Estimates for ideal, clean interfaces

- LaCd(100) grown on hexagonal MoS₂(0001): estimated r2SCAN+rVV10 (remark: this method failed a lab check: work of separation) work of separation 1.53 J/m²
- I4/mmm SrGa4(112) on P4/nmm LaSF(001): estimated r2SCAN+rVV10 (remark: this method failed a lab check: work of separation) work of separation 0.69 J/m²
- Ag₂F(101̄0) grown on MgO(100): estimated r2SCAN+rVV10 (remark: this method failed a lab check: work of separation) work of separation 1.35 J/m²
- Pd(111) deposited on VSi₂(0001): estimated r2SCAN+rVV10 (remark: this method has passed no lab check, and failed one on pairs that react) work of separation 4.43 J/m²
- AlP(110) grown on Cu₂ZnGeS₄(110): estimated r2SCAN+rVV10 work of separation 1.01 J/m²
- P63/mmc Cd(0001) on C2/c SrAl4O7(001): estimated r2SCAN+rVV10 (remark: this method failed a lab check: work of separation) work of separation 0.74 J/m²
- Cu₃Al(100) grown on Be(0001): estimated r2SCAN+rVV10 work of separation 2.99 J/m²
- KCuO₂(010) grown on BeSiN₂(100): estimated r2SCAN+rVV10 work of separation 0.49 J/m²
- Sr(101̄0) grown on Ar(111): estimated r2SCAN+rVV10 (remark: this method failed a lab check: work of separation) work of separation 0.07 J/m²
- Ta₃Al₂C(100) grown on MgI₂(0001): estimated r2SCAN+rVV10 (remark: this method failed a lab check: work of separation) work of separation 0.39 J/m²
- P63/mmc Hf(0001) on C2/m BaBiO3(10-1): estimated r2SCAN+rVV10 (remark: this method failed a lab check: work of separation) work of separation 5.06 J/m²
- P63/mmc Re(10-10) on Cmcm YGe3(001): estimated r2SCAN+rVV10 work of separation 3.36 J/m²
- hexagonal C(0001) grown on GaSb(111)B: estimated r2SCAN+rVV10 (remark: this method failed a lab check: work of separation) work of separation 0.27 J/m²
- ScSb(100) grown on cubic GeTe(110): estimated r2SCAN+rVV10 (remark: this method failed a lab check: work of separation) work of separation 0.74 J/m²
- FeBO₃(101̄1) grown on BaNiO₃(112̄0): estimated r2SCAN+rVV10 work of separation 1.22 J/m²
- Cu₃Al(100) grown on Ca₂SiO₄(100): estimated r2SCAN+rVV10 (remark: this method failed a lab check: work of separation) work of separation 0.88 J/m²
- GeS(001) grown on KBr(100): estimated r2SCAN+rVV10 work of separation 0.19 J/m²
- CrO₂(100) grown on Sr₂Nb₅O₉(001): estimated r2SCAN+rVV10 work of separation 2.36 J/m²
- Ti₃AlC₂(0001) grown on DyH₂(111): estimated r2SCAN+rVV10 work of separation 2.38 J/m²
- ZrPtGe(001) grown on Cu(100): estimated r2SCAN+rVV10 work of separation 3.32 J/m²
- Pt₃Si(110) grown on ScSe(100): estimated r2SCAN+rVV10 work of separation 2.63 J/m²
- CoAsS(010) grown on SrMoO₄(001): estimated r2SCAN+rVV10 work of separation 0.97 J/m²
- Pnnm Ti2Se(100) on Im-3m Mo(110): estimated r2SCAN+rVV10 work of separation 3.88 J/m²
- Al(001) deposited on Al-ended Nb₂AlC(0001): estimated r2SCAN+rVV10 (remark: this method has passed no lab check, and failed one on pairs that react) work of separation 2.55 J/m²